Machine-learning estimates, not calculations

Formula & Symmetry & System & Theory & Result \\
\hline
baddeleyite (zirconia) & - & W-Cd pair (W_Zr–Cd_Zr) & estimated hybrid DFT (HSE06) & E_bind for Cd_Zr (q = -2) + W_Zr (q = 0) → (Cd_Zr–W_Zr) (q = -2) (> 0 is attractive) 0.18 eV \\
4H-SiC & P63mc & O on C's site next to Zn on Si's site & estimated hybrid DFT (HSE06) & E_bind for neutral pair from neutral constituents (> 0 is attractive) 6.28 eV \\
wurtzite gallium nitride & P63mc & Hf-C pair (Hf_Ga–C_N) & ML-hybrid DFT (HSE06) & E_bind for neutral pair from neutral constituents (> 0 is attractive) 2.91 eV \\
germanium-I & - & F-B pair (F_i–B_Ge) & surrogate hybrid DFT (HSE06) & E_bind for B_Ge (q = -1) + F_i (q = +1) → (B_Ge–F_i) (q = 0) (> 0 is attractive) 0.72 eV \\
monoclinic gallium oxide & - & C-F pair (C_i–F_O) & estimated hybrid DFT (HSE06) & E_bind for F_O (q = +1) + C_i (q = 0) → (F_O–C_i) (q = +1) (> 0 is attractive) 0.35 eV \\
diamond cubic silicon & Fd-3m & Si-Co pair (Si_i–Co_i) & ML-hybrid DFT (HSE06) & E_bind for Co_i (q = 0) + Si_i (q = -1) → (Co_i–Si_i) (q = -1) (> 0 is attractive) 1.71 eV \\
c-boron nitride & - & Na-Ti pair (Na_i–Ti_B) & ML-estimated hybrid DFT (HSE06) & E_bind for neutral pair from neutral constituents (> 0 is attractive) 2.32 eV \\
HfO2 & Pca21 & Cu on Hf's site next to Sn on Hf's site & surrogate hybrid DFT (HSE06) & E_bind for n-type limit, EF = Ec (> 0 is attractive) -0.35 eV \\
α-Al2O3 & R-3c & Ca on Al's site next to interstitial O & ML-predicted hybrid DFT (HSE06) & E_bind for neutral pair from neutral constituents (> 0 is attractive) 1.56 eV \\
wurtzite beryllium oxide & - & vacancy-Sr pair (V_Be–Sr_Be) & surrogate hybrid DFT (HSE06) & E_bind for Sr_Be (q = 0) + V_Be (q = -1) → (Sr_Be–V_Be) (q = -1) (> 0 is attractive) 1.63 eV \\
zinc blende SiGe & F-43m & Co-C pair (Co_i–C_Si), ordered alloy & ML-predicted hybrid DFT (HSE06) & E_bind for neutral pair from neutral constituents (> 0 is attractive) 0.27 eV \\
zinc blende gallium arsenide & F-43m & Lu-Cu pair (Lu_Ga–Cu_Ga) & ML-estimated hybrid DFT (HSE06) & E_bind for Cu_Ga (q = 0) + Lu_Ga (q = 0) → (Cu_Ga–Lu_Ga) (q = 0) (> 0 is attractive) 0.13 eV \\